Predictions of a model fitted to DFT for materials that may not exist (not first-principles results)

compound  space group  system  theory  remark  result
interface of β-AlGa0.75In0.25O3 with β-Ga2O3, (−201) orientation, at the in-plane lattice constant of β-In0.25Ga1.75O3  -  -  an ML model of a dielectric-dependent hybrid+SOC  this method failed a lab check  electron barrier from the first layer into the second -0.66 eV
monoclinic Mn2NbSbO6  P2_1  (10-2) surface  ML-RPBE  -  adsorption energy of H by RPBE 0.34 eV
melt-quenched amorphous hafnium silicon boron oxide (Si/(Hf+Si+B) = 0.27, B/(Hf+Si+B) = 0.06)  -  -  ML-r²SCAN+rVV10  a learned potential made the glass  formation energy -3.43 eV/atom
tetragonal BaBe8Hg7Sn16P32  P-4  (101) surface  ML-r2SCAN meta-GGA  -  surface energy 0.75 J/m2
monoclinic TeSeO4  Cc  neutral v_O defect, O-rich regime  ML-r2SCAN meta-GGA  -  formation energy 2.16 eV
ZnSnN2  Pna21  C on N's site  an ML model of the study of a defect (r²SCAN, against HSE06's band edges)  further charges may be stable  defect's formation energy in mid-gap, under the growth that favours it 3.40 eV
2L-NbMoS4  -  -  ML-r²SCAN+rVV10  this method failed a lab check  work of separation 0.379 J/m²
monoclinic thallium tantalum sulfide (TlTa2S4)  P2_1/m  -  ML-HSE06 hybrid DFT  -  estimated band gap 0.00 eV
Mg5Ag2Ga5  C2/m  (001) surface  ML-RPBE  -  adsorption energy of CH3 by RPBE 0.83 eV
cubic mercury zinc telluride (HgZn7Te8)  F-43m  zinc vacancy hopping, ion charge: 2, path: the easiest  ML-r²SCAN+rVV10 on a learned potential's paths  -  migration barrier 1.30 eV
Y2Ta4Co3N3  C2/c  -  ML-r2SCAN meta-GGA  -  estimated band gap 0.00 eV
orthorhombic BaSrSF2  Amm2  -  ML-r2SCAN meta-GGA  without LO-TO splitting  highest zone-center phonon frequency 312 cm-1